Estimates for ideal, clean interfaces

{"formula": "Pnma Ir2Si(001) on P213 FeSi(110)", "xc": "estimated r²SCAN+rVV10", "remark": "this method failed a lab check: work of separation", "ideal work of separation (W_sep) [J m-2]": 4.03}
{"formula": "Fm-3m Al(110) on R-3m RbLaS2(10-11)", "xc": "estimated r²SCAN+rVV10", "remark": "this method failed a lab check: work of separation", "ideal work of separation (W_sep) [J m-2]": 0.49}
{"formula": "film of ruthenium(10-11) on rubidium tetrafluoroaluminate (100)", "xc": "estimated r²SCAN+rVV10", "remark": "this method failed a lab check: work of separation", "ideal work of separation (W_sep) [J m-2]": 0.52}
{"formula": "film of HoHg(100) on Zr2Ni(101)", "xc": "estimated r²SCAN+rVV10", "ideal work of separation (W_sep) [J m-2]": 2.97}
{"formula": "I4/mmm Cs2HgO2(001) on P63/mmc K3Sb(0001)", "xc": "estimated r²SCAN+rVV10", "ideal work of separation (W_sep) [J m-2]": 0.31}
{"formula": "film of Cu3Sn(100) on CaGeN2(100)", "xc": "estimated r²SCAN+rVV10", "remark": "this method failed a lab check: work of separation", "ideal work of separation (W_sep) [J m-2]": 1.76}
{"formula": "film of dinickel boride (110) on titanium diselenide (0001)", "xc": "estimated r²SCAN+rVV10", "ideal work of separation (W_sep) [J m-2]": 1.72}
{"formula": "film of scandium diboride (11-20) on strontium bismuth tantalate (100)", "xc": "estimated r²SCAN+rVV10", "remark": "this method failed a lab check: work of separation", "ideal work of separation (W_sep) [J m-2]": 3.5}
{"formula": "film of V3B2(100) on V8N(110)", "xc": "estimated r²SCAN+rVV10", "ideal work of separation (W_sep) [J m-2]": 6.18}
{"formula": "film of SrMg(111) on CaTi2O4(010)", "xc": "estimated r²SCAN+rVV10", "ideal work of separation (W_sep) [J m-2]": 1.76}
{"formula": "Cmcm YSi(111) on Pm-3m HoRh(110)", "xc": "estimated r²SCAN+rVV10", "ideal work of separation (W_sep) [J m-2]": 2.55}
{"formula": "film of cubic gallium nitride (100) on Ho2O2Se(0001)", "xc": "estimated r²SCAN+rVV10", "ideal work of separation (W_sep) [J m-2]": 1.91}
{"formula": "film of SrGa4(103) on BaMg2P2(10-11)", "xc": "estimated r²SCAN+rVV10", "remark": "this method failed a lab check: work of separation", "ideal work of separation (W_sep) [J m-2]": 1.06}
{"formula": "film of LiPd(0001) on dizirconium silicide (101)", "xc": "estimated r²SCAN+rVV10", "ideal work of separation (W_sep) [J m-2]": 3.49}
{"formula": "Fm-3m TaN(100) on Pnma YAlO3(001)", "xc": "estimated r²SCAN+rVV10", "remark": "this method failed a lab check: work of separation", "ideal work of separation (W_sep) [J m-2]": 1.48}
{"formula": "film of molybdenum digermanide (001) on niobium gallium carbide (0001)", "xc": "estimated r²SCAN+rVV10", "ideal work of separation (W_sep) [J m-2]": 4.21}